Values estimated by a neural network for known or invented materials (not simulated directly)

When Sb vacancy in HfRhSb (space group F-43m) is calculated with ML-r2SCAN with HSE06 band edges (remark: further charges may be stable), the (+/0) charge transition level below the CBM is 0.91 eV.

We ran ML-r2SCAN with HSE06 band edges on P replacing O (P_{O}) in gallium oxide (space group Pbcn) (remark: further charges may be stable) and found that its (+/0) charge transition level below the CBM is 1.16 eV.

We ran ML-r2SCAN with HSE06 band edges on Br on Se's site in RhSbSe (space group P213) (remark: further charges may be stable) and found that its (+/0) charge transition level below the CBM is 0.04 eV.

We ran ML-HSE06 hybrid DFT on Fe replacing Rh (Fe_{Rh}) in ZnRh₂Se₄ (space group Fd3̄m) (remark: further charges may be stable) and found that its (+/0) charge transition level below the CBM is 1.01 eV.